Machine-learning estimates, not calculations

| Crystal | Symmetry | System | Theory | Remark | Result |
|---|---|---|---|---|---|
| 4H-SiC | - | Si-site Ge adjacent to C-site La | surrogate HSE | shallow levels aren't counted | transition level above valence band (+1/0) 1.55 eV |
| HfO2 | Pca21 | Fe on Hf's site next to Mg on Hf's site | ML-estimated HSE | - | binding energy (positive if they attract) (Fe_Hf(+1) + Mg_Hf(+1) → Fe_Hf–Mg_Hf(+2)) 0.37 eV |
| Si | Fd-3m | Zn migration by the vacancy mechanism, diamond-cubic, on Si's site, paired with a vacancy of Si, charge -1 | ML-estimated r²SCAN | - | migration barrier 1.31 eV |
| rutile GeO2 | - | O-site Te adjacent to N in an interstitial position | ML-predicted HSE | - | binding energy (positive if they attract) (Te_O(0) + N_i(+1) → Te_O–N_i(+1)) 0.53 eV |
| bixbyite In2O3 | Ia-3 | Mg on In's site next to interstitial vanadium (V, which isn't a vacancy) | ML-estimated HSE | - | binding energy (positive if they attract) (Mg_In(-1) + vanadium_i(+3) → Mg_In–vanadium_i(+2)) 1.84 eV |
| CuAu-I ordered In0.5Ga0.5As | No. 115 | In-site Li adjacent to Ga-site Y, ordered mixed crystal | ML-HSE | shallow levels aren't counted | transition level above valence band (0/-1) 0.13 eV |
| hexagonal La2O3 | - | La-site Al adjacent to O-site S | surrogate HSE | - | binding energy (positive if they attract) (Fermi level at the conduction band's bottom) 0.48 eV |
| corundum Al2O3 | No. 167 | migration of the Fe interstitial, neutral | surrogate HSE | - | migration barrier 2.15 eV |
| wurtzite AlN | P63mc | Fe on Al's site next to O on N's site | estimated HSE | shallow levels aren't counted | transition level above valence band (+1/0) 2.34 eV |
| molybdenite (MoS2) | No. 194 | Mo-site Mg adjacent to a vacant S site | surrogate HSE | - | binding energy (positive if they attract) (Fermi level at the valence band's top) 1.57 eV |
| rutile SnO2 | No. 136 | O-site As adjacent to Sn-site Ca | ML-predicted HSE | shallow levels aren't counted | transition level above valence band (+1/-1) 2.47 eV |
| bixbyite Y2O3 | - | Y-site Zr adjacent to Ni in an interstitial position | ML-predicted HSE | shallow levels aren't counted | transition level above valence band (0/-1) 5.13 eV |
| rock-salt MgO | - | O-site Ga adjacent to Mg-site Zn | ML-predicted HSE | shallow levels aren't counted | transition level below conduction band (+5/+3) 5.3 eV |
| zinc-blende InP | No. 216 | P-site Cl adjacent to P-site N | estimated HSE | shallow levels aren't counted | transition level below conduction band (+2/+1) 0.29 eV |
| ZrSiO4 | I41/amd | vacancy of Zr next to interstitial Cr | surrogate HSE | shallow levels aren't counted | transition level above valence band (+3/+2) 0.07 eV |
| diamond-cubic Ge | No. 227 | substitutional C atom adjacent to vanadium in an interstitial position | estimated HSE | - | binding energy (positive if they attract) (Fermi level at mid-gap) 0.26 eV |